Output of a DFT surrogate for real and hypothetical materials:

Within ML-r2SCAN meta-GGA, La2Gd3Bi4Cl3O12 (space group P4/mmm) is found to have a hole mass of 1.1 m_e.
the In0.3125Ga0.6875As0.4375Sb0.5625/CdSe heterojunction, coherently strained to (001)-oriented GaSb was studied in ML-HSE06+SOC (remark: this method failed a lab check), where its electron barrier from the first layer into the second equals -0.1 eV.
TaNb7O20 (space group Pccn) was studied in ML-r2SCAN+rVV10, where its shear modulus equals 63 GPa.
Within ML-r2SCAN meta-GGA, MgCo6Si6 (space group P6/mmm) is found to have a shear modulus of 128 GPa.
Within ML-r2SCAN meta-GGA, FrSi(SO4)2 (space group C2/c) is found to have a shear modulus of 19 GPa.
Within ML-r2SCAN meta-GGA, the (20-1) surface of Mn2Fe (space group C2/m) is found to have a work function of 4.2 eV.
Within ML-r2SCAN+rVV10, 1L Bi2Se3 contacted by Ta (110) is found to have a unrelaxed work of separation of 5.5 J/m².
Si2BiTe4Se2 (space group P-1) was studied in ML-HSE06 hybrid DFT, where its formation energy equals -0.2 eV/atom.
K10As6P4Se5S15 (space group P1) was studied in ML-HSE06 hybrid DFT, where its predicted band gap equals 2.8 eV.
Within ML-r2SCAN with HSE06's shift, amorphous B68Sn22Si10 oxynitride with 20% N (remark: a learned potential made the glass; this method failed a lab check) is found to have a predicted Tauc gap of 4.1 eV.
Within ML-HSE06+SOC, the AlxGa1−xAs (x = 0.6875)/AlSb heterojunction, coherently strained to (110)-oriented In0.045Ga0.955As (remark: this method failed a lab check) is found to have a hole barrier from the first layer into the second of -1.1 eV.
Cu2Se3 (space group Fdd2) was studied in ML-r2SCAN+rVV10, where its bulk modulus equals 46 GPa.